# Approximate values from a learned model for possibly hypothetical materials (not simulated directly)

Ba2CBi in Pbam, orthorhombic; ML-r²SCAN+rVV10; effective mass of a hole (m*h): 0.72 m_e
orthorhombic Sr3GeO(010) deposited on orthorhombic Ta3N5(110); ML-r²SCAN+rVV10 with HSE06 band edges; valence band discontinuity ΔEv (positive if higher in Sr3GeO): 2.15 eV
YGa on top of AlGaSb2(001); ML-r²SCAN; interface energy per unit area: -0.14 J m⁻²
interface of In0.5Ga0.5As0.4375P0.5625 with AlAs1−xPx (x = 0.1875) on a (001) GaSb substrate; ML-HSE06 + spin-orbit coupling (remark: this method failed a lab check); valence band discontinuity ΔEv (positive if higher in In0.5Ga0.5As0.4375P0.5625): 0.26 eV
cubic BaTe(100)/orthorhombic Ca2Si(001) stack; ML-r²SCAN+rVV10 (remark: this method failed a lab check); work of separation W_sep: 0.68 J m⁻²
W(110) bonded to V-terminated aluminium diboride-type VB2(0001); ML-r²SCAN+rVV10 (remark: this method failed a lab check); work of separation W_sep: 6.18 J m⁻²
iron(III) borate in C2/c, monoclinic, (10-1) surface, from the bulk band edges; ML-HSE; valence band maximum below the vacuum level: 8.51 eV
GdTeCl in P21/c, monoclinic, (100) surface, from the bulk band edges; ML-r²SCAN+rVV10; valence band maximum below the vacuum level: 5.81 eV